Ti2SnO6 (space group P21/c), (010) surface
functional: ML-r2SCAN
E_surf: 1.19 J/m2

andalusite (Al2SiO5), N_Si defect, optimal growth conditions for forming the defect
functional: ML-r2SCAN with HSE06 band edges
remark: further charges may be stable
formation energy ΔEf with the Fermi level at the center of the bandgap: 6.83 eV

PbMo3Tc4O12(211) (space group Im-3)
functional: ML-r2SCAN
E_surf: 1.52 J/m2

cubic strontium fluoride (110)/cubic cobalt disilicide (111) junction
functional: ML-r2SCAN+rVV10
remark: this method failed a lab check
ideal work of separation: 0.70 J/m2

LaRu3RhAs12 (space group R-3)
functional: ML-r2SCAN
ΔHf: -0.57 eV/atom

ZnSnSb2(101) (space group I-42d), from the bulk band edges
functional: ML-HSE06
ionisation energy: 4.45 eV

Fe3Ni12SbO18 (space group C2/c)
functional: ML-r2SCAN+U
shear modulus G: 83 GPa

Li7Hf3Ti2N9 (space group P-31m)
functional: ML-HSE06
estimated energy gap: 2.04 eV

Cu4H7 (space group P6_3/mmc)
functional: ML-HSE06
estimated energy gap: 0.00 eV

crystalline Tc3Ta/amorphous zirconia
functional: ML-r2SCAN
remark: a learned potential made the glass; this method failed a lab check
effective work function: 4.04 eV

CdGa3SiAgTe8(11-1) (space group C2/c), from the bulk band edges
functional: ML-HSE06
ionisation energy: 5.50 eV

TePS (space group P2_1/m)
functional: ML-HSE06
estimated energy gap: 0.42 eV